Rough figures, taken from calculations and perturbed at random

Q: What does approximate HSE06 give for the F_O-N_O pair in ferroelectric orthorhombic HfO2 (remark: F_O–N_O(+5) may not be converged)?
A: The binding energy of the pair in charge state +5 is -0.27 eV.